Calculated results with some random noise added

crystal	space group	system	functional	result
monoclinic HfO2	P21/c	Ti on Hf's site next to interstitial O	approximate hybrid DFT (HSE06)	(2+/1+) level relative to the valence band maximum 0.98 eV
wurtzite gallium mononitride	P6$_3$mc	vacancy-aluminum pair (V$_{\mathrm{Ga}}$–Al$_{\mathrm{Ga}}$)	approximate hybrid DFT (HSE06)	donor ionization energy (1+/0) 2.3 eV